Estimates from a network trained on simulations for possibly hypothetical materials.

formula & space group & case & method & result \\
\hline
monoclinic Ba2SrUO6 & P21/c, no. 14 & - & ML-DFT-r2SCAN & r2SCAN-BTE orientationally averaged lattice thermal conductivity at 300 K in the isotopically pure limit 1.55 W/m·K \\
orthorhombic sodium alanate (NaAlH4) & Imma, no. 74 & T = 300 K & ML-DFT-r2SCAN & isotopically pure lattice thermal conductivity 2.92 W/m·K \\
monoclinic HgPu(PO4)2 & C2/m, no. 12 & T = 300 K & ML-DFT-r2SCAN & isotopically pure lattice thermal conductivity 2.63 W/m·K \\
monoclinic Ti25WO53 & C2, no. 5 & T = 300 K & ML-DFT-r2SCAN & isotopically pure lattice thermal conductivity 3.02 W/m·K \\
monoclinic Ni3Mo2O8(IrO3) & C2/m, no. 12 & T = 300 K & ML-r2SCAN+U & isotopically pure lattice thermal conductivity 5.0 W/m·K \\
orthorhombic K4Zn2Se3S & Ibam, no. 72 & - & ML-r2SCAN+rVV10 & r2SCAN-BTE orientationally averaged lattice thermal conductivity at 300 K in the isotopically pure limit 1.12 W/m·K \\
Cs2Ge3Sb2S10 & P21/c & at 300 K & ML-r2SCAN+rVV10 & isotopically pure lattice thermal conductivity 0.57 W/m·K \\
orthorhombic BiSb3O9 & Cmcm, no. 63 & T = 300 K & ML-DFT-r2SCAN & isotopically pure lattice thermal conductivity 6.5 W/m·K \\
GeBi2Te4 & R-3m & at 300 K & ML-r2SCAN+rVV10 & isotopically pure lattice thermal conductivity 1.18 W/m·K \\
Bi2Sn2O7 & Fd-3m & at 300 K & ML-DFT-r2SCAN & isotopically pure lattice thermal conductivity 1.75 W/m·K \\
monoclinic Ba5N2Se2 & C2/m, no. 12 & T = 300 K & ML-r2SCAN+rVV10 & isotopically pure lattice thermal conductivity 0.95 W/m·K \\
triclinic Li23Nd2TaO18 & P-1, no. 2 & T = 300 K & ML-DFT-r2SCAN & isotopically pure lattice thermal conductivity 2.43 W/m·K \\
tetragonal La2TiS5 & P42/nmc, no. 137 & - & ML-DFT-r2SCAN & r2SCAN-BTE orientationally averaged lattice thermal conductivity at 300 K in the isotopically pure limit 2.28 W/m·K \\
orthorhombic Mg3HfN4 & Pmn21, no. 31 & T = 300 K & ML-DFT-r2SCAN & isotopically pure lattice thermal conductivity 25.8 W/m·K \\
PrH3 & Pnma & at 300 K & ML-DFT-r2SCAN & isotopically pure lattice thermal conductivity 9.2 W/m·K \\
AgGa5Te8 & P-42m & at 300 K & ML-r2SCAN+rVV10 & isotopically pure lattice thermal conductivity 2.66 W/m·K \\
orthorhombic Mg3Si4Hg3Te7S3 & Imma, no. 74 & temperature: 300 & ML-DFT-r2SCAN & r2SCAN-BTE orientationally averaged lattice thermal conductivity at 300 K in the isotopically pure limit 0.65 W/m·K \\
monoclinic AgLuCr2O8 & P21/m, no. 11 & T = 300 K & ML-DFT-r2SCAN & isotopically pure lattice thermal conductivity 1.31 W/m·K \\
monoclinic Zn24V15SbO64 & Cm, no. 8 & T = 300 K & ML-DFT-r2SCAN & isotopically pure lattice thermal conductivity 1.95 W/m·K \\
Ge2TeO & P21/m & temperature: 300 & ML-r2SCAN+rVV10 & r2SCAN-BTE orientationally averaged lattice thermal conductivity at 300 K in the isotopically pure limit 1.88 W/m·K \\
AlAsO3 & R-3 & at 300 K & ML-r2SCAN+rVV10 & isotopically pure lattice thermal conductivity 40 W/m·K \\
triclinic Y2Be3SiO8 & P-1, no. 2 & - & ML-DFT-r2SCAN & r2SCAN-BTE orientationally averaged lattice thermal conductivity at 300 K in the isotopically pure limit 5.3 W/m·K \\
trigonal BaAlGeF & P3m1, no. 156 & temperature: 300 & ML-DFT-r2SCAN & r2SCAN-BTE orientationally averaged lattice thermal conductivity at 300 K in the isotopically pure limit 5.3 W/m·K \\
triclinic Ni2GaSeS2 & P1, no. 1 & - & ML-DFT-r2SCAN & r2SCAN-BTE orientationally averaged lattice thermal conductivity at 300 K in the isotopically pure limit 5.6 W/m·K \\